| Formula | Space group | Case | Functional | Remark | Result |
|---|---|---|---|---|---|
| amorphous B31H35N34 at 2.630 g/cm³ | - | - | ML-r2SCAN+rVV10 | a learned potential made the glass | formation energy relative to the pure elements -0.51 eV/atom |
| AsSbS glass (atomic ratio As:Sb:S = 30:13:57) | - | - | an ML model of a learned potential | - | density 3.37 g/cm^3 |
| orthorhombic Li₂RbBO₃ | Pmmn, No. 59 | boron interstitial, in the growth environment that most promotes this defect | ML-r2SCAN with HSE06 band edges | further charges may be stable | defect formation energy with E<sub>F</sub> halfway between the VBM and CBM 3.64 eV |
| Au2Sn5 | C2/c | (100) surface | ML-r²SCAN | - | r²SCAN adsorption energy of F -0.58 eV |
| amorphous Sb22Ge6S72 | - | - | ML-r2SCAN+D3 | a learned potential made the glass | energy of formation (E<sub>form</sub>) -0.12 eV/atom |
| amorphous As51Mg39Al10 oxide | - | - | ML-r²SCAN | a learned potential made the glass | predicted band gap including tail states 3.48 eV |
| La<sub>3</sub>ZnSi<sub>4</sub>As<sub>11</sub> | #119 | - | ML-QSGW | - | predicted band-gap energy 0.86 eV |
| Ni<sub>2</sub>SnO<sub>5</sub> (10-1) | #15 | - | ML-r²SCAN | - | E<sub>surf</sub> 1.21 J/m^2 |